Surrogate-model predictions

P6/mmm CoSn(0001) on R-3m YOF(0001) by ML-estimated r2SCAN+rVV10 (remark: this method failed a lab check: work of separation) => W_sep 0.4 J m-2
Ta2Se(001) [P4/nmm]/CsPbBr3(100) [Pm-3m] by ML-estimated r2SCAN+rVV10 (remark: this method failed a lab check: work of separation) => W_sep 0.3 J m-2
P21/m HfTe3(001) on R-3m Cs2O(10-14) by ML-estimated r2SCAN+rVV10 (remark: this method failed a lab check: work of separation) => W_sep 0.5 J m-2
Fm-3m HfN(100) on Fm-3m Fe3Al(100) by ML-estimated r2SCAN+rVV10 => W_sep 3.4 J m-2
Fm-3m ZrN(100) on P63/mmc AuSn(10-11) by ML-estimated r2SCAN+rVV10 => W_sep 1.6 J m-2
CaTiO3(001) [Pnma]/LaFeO3(100) [Pnma] by ML-estimated r2SCAN+rVV10 => W_sep 2.8 J m-2
P63/mmc WSe2(0001) on F-43m CuI(111)A by ML-estimated r2SCAN+rVV10 => W_sep 0.2 J m-2
Nb3Se4(10-10) [P6_3/m]/Li(110) [Im-3m] by ML-estimated r2SCAN+rVV10 => W_sep 1.7 J m-2
B(11-20) [R-3m]/HfGeO4(001) [I4_1/a] by ML-estimated r2SCAN+rVV10 => W_sep 2 J m-2
Pm-3m Cu3Au(111) on P-3m1 Sm2O2S(0001) by ML-estimated r2SCAN+rVV10 (remark: this method failed a lab check: work of separation) => W_sep 0.9 J m-2
P213 FeSi(100) on Pmn21 Te2SO7(010) by ML-estimated r2SCAN+rVV10 => W_sep 0.7 J m-2
Ge2ON2(010) [Cmc2_1]/AlN(10-10) [P6_3mc] by ML-estimated r2SCAN+rVV10 => W_sep 3.9 J m-2
P42/mnm RuO2(100) on P4mm BaTiO3(100) by ML-estimated r2SCAN+rVV10 (remark: this method failed a lab check: work of separation) => W_sep 1 J m-2
Zr3Te(110) [I-4]/PrMg(110) [Pm-3m] by ML-estimated r2SCAN+rVV10 => W_sep 2.3 J m-2
LaNi2(111) [Fd-3m]/RuSb2(110) [Pnnm] by ML-estimated r2SCAN+rVV10 (remark: this method failed a lab check: work of separation) => W_sep 2.3 J m-2
K(100) [Im-3m]/CrB4(101) [Pnnm] by ML-estimated r2SCAN+rVV10 => W_sep 1.3 J m-2